Surrogate-model predictions

{"compound": "WC(112̄0) (P6̄m2) deposited on HfIr₃(111) (Pm3̄m)", "method": "estimated r2SCAN+rVV10", "ideal work of separation [J/m²]": 5.84}
{"compound": "P63/mmc MnSb(10-10) on P4mm PbTiO3(100)", "method": "estimated r2SCAN+rVV10", "remark": "this method failed a lab check: work of separation", "ideal work of separation [J/m²]": 0.54}
{"compound": "P42/n Nb3Si(100) on Cmcm NbB(010)", "method": "estimated r2SCAN+rVV10", "ideal work of separation [J/m²]": 4.42}
{"compound": "Pm-3m Ti3AlN(110) on Pm-3m TmAu(110)", "method": "estimated r2SCAN+rVV10", "ideal work of separation [J/m²]": 3.14}
{"compound": "CuTe(001) (Pmmn) deposited on HfB₂(101̄1) (P6/mmm)", "method": "estimated r2SCAN+rVV10", "ideal work of separation [J/m²]": 0.87}
{"compound": "NbN(100) (Fm3̄m) deposited on NiB(110) (Cmcm)", "method": "estimated r2SCAN+rVV10", "ideal work of separation [J/m²]": 2.19}
{"compound": "Pm-3m YPt3(111) on Pm-3m Ni3Si(111)", "method": "estimated r2SCAN+rVV10", "ideal work of separation [J/m²]": 3.5}
{"compound": "ZrS(001) (P4/nmm) deposited on TiGe₂(001) (Fddd)", "method": "estimated r2SCAN+rVV10", "ideal work of separation [J/m²]": 1.29}
{"compound": "I-42d AgGaSe2(101) on F-43m ZnTe(100)", "method": "estimated r2SCAN+rVV10", "ideal work of separation [J/m²]": 0.61}
{"compound": "Pb(111)/Sn-terminated orthorhombic perovskite-structured CaSnO₃(010) interface", "method": "estimated r2SCAN+rVV10", "remark": "this method failed a lab check: a work of adhesion's change between two substrates", "ideal work of separation [J/m²]": 0.83}
{"compound": "NiAl(110)/B-terminated aluminium diboride-structured ScB₂(0001) interface", "method": "estimated r2SCAN+rVV10", "remark": "this method has passed no lab check, and failed one on pairs that react", "ideal work of separation [J/m²]": 4.06}
{"compound": "VB(001) (Cmcm) deposited on Bi₂O₂Se(101) (I4/mmm)", "method": "estimated r2SCAN+rVV10", "remark": "this method failed a lab check: work of separation", "ideal work of separation [J/m²]": 1.68}
{"compound": "CuPd(110)/aluminium diboride-structured YB₂(101̄1) interface", "method": "estimated r2SCAN+rVV10", "remark": "this method has passed no lab check, and failed one on pairs that react", "ideal work of separation [J/m²]": 3.29}
{"compound": "Ag(110) (Fm3̄m) deposited on Co(101̄0) (P6₃/mmc)", "method": "estimated r2SCAN+rVV10", "ideal work of separation [J/m²]": 2.93}
{"compound": "ZrN(100) (Fm3̄m) deposited on YGe(010) (Cmcm)", "method": "estimated r2SCAN+rVV10", "ideal work of separation [J/m²]": 1.6}
{"compound": "FeNi(100) (P4/mmm) deposited on AlN(101̄0) (P6₃mc)", "method": "estimated r2SCAN+rVV10", "remark": "this method failed a lab check: work of separation", "ideal work of separation [J/m²]": 2.18}
{"compound": "V₂B₃(010) (Cmcm) deposited on ZnTe(110) (F4̄3m)", "method": "estimated r2SCAN+rVV10", "remark": "this method failed a lab check: work of separation", "ideal work of separation [J/m²]": 2.1}
{"compound": "6H SiC(101̄0) deposited on AlGaN₂(010) (Pmc2₁) [wurtzite (10-10)]", "method": "estimated r2SCAN+rVV10", "ideal work of separation [J/m²]": 4.29}
{"compound": "Mg(0001)/C40-structured TaSi₂(112̄1) interface", "method": "estimated r2SCAN+rVV10", "remark": "this method has passed no lab check, and failed one on pairs that react", "ideal work of separation [J/m²]": 2.04}
{"compound": "LiO(101̄0) (P6₃/mmc) deposited on PbCl₂(001) (Pnma)", "method": "estimated r2SCAN+rVV10", "ideal work of separation [J/m²]": 0.37}
{"compound": "Pmmn Cu3Ge(100) on P4/mmm TaRu(110)", "method": "estimated r2SCAN+rVV10", "ideal work of separation [J/m²]": 3.59}
{"compound": "MgBe₂N₂(0001) (P3̄m1) deposited on B₆P(0001) (R3̄m)", "method": "estimated r2SCAN+rVV10", "ideal work of separation [J/m²]": 2.04}
{"compound": "Ag(110) (Fm3̄m) deposited on ZrSiSe(001) (P4/nmm)", "method": "estimated r2SCAN+rVV10", "ideal work of separation [J/m²]": 0.84}
{"compound": "RuTe₂(110) (Pa3̄) deposited on SrO(100) (Fm3̄m)", "method": "estimated r2SCAN+rVV10", "ideal work of separation [J/m²]": 0.48}